- Nb<sub>8</sub>AlB<sub>7</sub>O<sub>32</sub>(101) surface (No. 121), from the bulk band edges: ML-r²SCAN IP 7.40 eV
- vanadium(V) oxide (No. 115): ML-r²SCAN bulk modulus 56 GPa